Surrogate-model predictions

Task: estimate the estimated r2SCAN+rVV10 result for MoSi2-type OsAl$_2$(001)/orthorhombic Ca$_2$SiO$_4$(100).
Answer: work of separation 1.17 J/m²

Task: estimate the estimated r2SCAN+rVV10 result for cubic YZn(111)/cubic LuRh$_2$(111).
Answer: work of separation 4.59 J/m²

Q: What does estimated r2SCAN+rVV10 give for orthorhombic GdScO$_3$(110)/orthorhombic Si$_2$N$_2$O(100)?
A: The work of separation is 2.86 J/m².

Task: estimate the estimated r2SCAN+rVV10 result for tetragonal NbTe$_4$(110)/cubic antiperovskite Ca$_3$PN(110) (remark: this method failed a lab check: work of separation).
Answer: work of separation 0.79 J/m²

Q: What does estimated r2SCAN+rVV10 give for orthorhombic Ag$_2$GeS$_3$(110)/monoclinic HgCdO$_2$(100)?
A: The work of separation is 0.8 J/m².

Task: estimate the estimated r2SCAN+rVV10 result for tetragonal Ca$_3$BN$_3$(110)/cubic Mg$_2$Sn(111).
Answer: work of separation 1.41 J/m²

Q: What does estimated r2SCAN+rVV10 give for fcc Cu(111)/monoclinic LaTaO$_4$(001) (remark: this method failed a lab check: work of separation)?
A: The work of separation is 0.81 J/m².

Q: What does estimated r2SCAN+rVV10 give for marcasite-type NiSb$_2$(010)/body-centered cubic Na(111)?
A: The work of separation is 1.45 J/m².

Task: estimate the estimated r2SCAN+rVV10 result for tetragonal TaO$_2$(100)/orthorhombic CrB(010).
Answer: work of separation 3.47 J/m²

Task: estimate the estimated r2SCAN+rVV10 result for tetragonal NbAs(001)/cubic ZnS(100) (remark: this method failed a lab check: work of separation).
Answer: work of separation 2.41 J/m²

Task: estimate the estimated r2SCAN+rVV10 result for delafossite PtCoO$_2$(0001)/rhombohedral Sb$_2$Te$_2$Se(0001) (remark: this method failed a lab check: work of separation).
Answer: work of separation 2.59 J/m²

Task: estimate the estimated r2SCAN+rVV10 result for F-43m BAs(111)B on I-42d SiO2(001).
Answer: work of separation 1.46 J/m²